compound	symmetry	method	width of the hyperbolic region [eV]
Ti2NbSr	P4/mmm	ML-r2SCAN	0.000
Ca2 Pd1 Si2	C2/m	ML-r2SCAN	0.000
Al4 Ga1 Pt1	I41/amd	ML-r2SCAN	0.000
Hf1 N5 Zr4	I4/m	ML-r2SCAN	0.000
Mo4 Nb3 Pd1	P4/mmm	ML-r2SCAN	0.000
Ca2 Mn3 W1	R-3m	ML-r2SCAN	0.000
Ag4 Al1 La5	P4/mmm	ML-r2SCAN	0.000
Bi2 La5 Sn1	Pbam	ML-r2SCAN+rVV10	0.000
C3 Ga1 Hf2 Ti2	C2/m	ML-r2SCAN	0.000
H6 Ru2 Ti1	C2/m	ML-r2SCAN	0.001
As1 Ga1 Hf1 Ir1 Zn1	P4/mmm	ML-r2SCAN	0.000
Ba1 P2 Ru2	I4/mmm	ML-r2SCAN	0.000